crystal & space group & case & theory & lattice thermal conductivity (c) [W/(m K)] \\
\hline
monoclinic TcO$_3$Cl & #14 & T = 300 K & ML-r2SCAN+rVV10 & 0.85 \\
La2Si2O7 & P1 & at 300 K & ML-r2SCAN & 2.11 \\
Sr4VMoO8 & C2/m & at 300 K & ML-r2SCAN+U & 3.41 \\
orthorhombic La$_2$CuAlS$_5$ & #36 & T = 300 K & ML-r2SCAN & 1.47 \\
orthorhombic Zr$_2$CaN$_4$ & #43 & T = 300 K & ML-r2SCAN+rVV10 & 5.2 \\
tetragonal Rb$_2$MoOBr$_5$ & #107 & T = 300 K & ML-r2SCAN+U & 0.47 \\
tetragonal ordered MgTe$_{0.25}$Se$_{0.375}$S$_{0.375}$ & #122 & T = 300 K & ML-r2SCAN+rVV10 & 6.2 \\
monoclinic Ca$_3$(SeO$_4$)(TeO$_3$)$_2$ & #4 & T = 300 K & ML-r2SCAN & 0.81 \\
ZnMoO4 & Cmmm & at 300 K & ML-r2SCAN+U & 7.5 \\
monoclinic K$_6$Co$_4$Ir$_2$Pd$_3$O$_{18}$ & #12 & T = 300 K & ML-r2SCAN & 4.0 \\
triclinic Mg$_8$Ta$_3$VBi$_4$O$_{24}$ & #2 & T = 300 K & ML-r2SCAN & 2.27 \\
Ba3Sn2O7 & I4/mmm & at 300 K & ML-r2SCAN & 3.6 \\
triclinic MnAlCd$_2$AgTe$_5$ & #2 & T = 300 K & ML-r2SCAN+rVV10 & 1.76 \\
hexagonal Ba$_3$InBr$_3$F$_6$ & #176 & T = 300 K & ML-r2SCAN & 1.53 \\
monoclinic Cd$_2$ZnTe$_3$ & #9 & T = 300 K & ML-r2SCAN & 4.1 \\
trigonal Rb$_7$Tl$_{14}$P$_{30}$I$_3$ & #162 & T = 300 K & ML-r2SCAN & 0.48 \\
Ca2Cu(HSO3)2(SO3)2 & P-1 & at 300 K & ML-r2SCAN & 1.77 \\
monoclinic AgAlTeSe & #9 & T = 300 K & ML-r2SCAN+rVV10 & 0.99 \\
rhombohedral CaSn(BSe$_3$)$_2$ & #148 & T = 300 K & ML-r2SCAN & 1.12 \\
tetragonal Rb$_4$SbPdAu$_3$ & #139 & T = 300 K & ML-r2SCAN+rVV10 & 0.44 \\
trigonal Lu$_6$Ti$_5$WO$_{21}$ & #156 & T = 300 K & ML-r2SCAN+U & 2.48 \\
tetragonal LuBi$_2$O$_4$Cl & #123 & T = 300 K & ML-r2SCAN & 1.41 \\
rhombohedral Ga$_6$MoO$_{12}$ & #148 & T = 300 K & ML-r2SCAN & 3.16 \\
monoclinic Na$_3$YIn$_3$Ga$_3$S$_{12}$ & #15 & T = 300 K & ML-r2SCAN & 0.98 \\
monoclinic TcO$_3$I & #14 & T = 300 K & ML-r2SCAN+rVV10 & 0.90 \\
trigonal SrVSeO$_6$ & #163 & T = 300 K & ML-r2SCAN & 3.11 \\
rhombohedral Ge$_4$TeO$_3$ & #160 & T = 300 K & ML-r2SCAN+rVV10 & 1.43 \\
hexagonal K$_2$Mn$_3$Zn$_2$O$_8$(CO$_3$) & #176 & T = 300 K & ML-r2SCAN+U & 2.54 \\
rhombohedral K$_3$LiZnCl$_6$ & #167 & T = 300 K & ML-r2SCAN+U+rVV10 & 0.89 \\
monoclinic ordered Mg$_{0.5}$Cd$_{0.5}$In$_2$Se$_4$ & #5 & T = 300 K & ML-r2SCAN+rVV10 & 2.82 \\
orthorhombic CrAlO$_3$ & #33 & T = 300 K & ML-r2SCAN+U & 15.2 \\
monoclinic ordered Ba$_3$CuSnTe$_{4.5}$S$_{1.5}$ & #4 & T = 300 K & ML-r2SCAN+rVV10 & 0.56 \\